Compound & Functional & Remark & Electron barrier from the first layer into the second [eV] \\
\hline
BaSn₀.₂₅Ti₀.₇₅O₃/Ca₀.₅Pb₀.₅Sn₀.₂₅Ti₀.₇₅O₃ heterostructure (substrate: PbTiO₃(001)) & an ML model of a dielectric-dependent hybrid + spin-orbit coupling & this method failed a lab check & 0.23 \\